Surrogate-model predictions for known or invented materials (not first-principles results).

## Sc3Si5 contact on 4H-SiC(0001)
ML-r2SCAN with HSE06 band edges results
remark: this method failed a lab check
hole barrier: 2.04 eV

## GdScOS2 [Pbcm, #57], at T = 300 K
ML-r²SCAN results
lattice thermal conductivity (c): 3.6 W/(m K)

## Ca3Be2Zn3CoS15 [P21/c, #14]
ML-r²SCAN results
largest spin moment within a sphere: 1.88 μB

## C4H2Br2N2S [P21/c, #14]
ML-r2SCAN+rVV10 shifted to the HSE06 gap results
birefringence at 589 nm: 0.55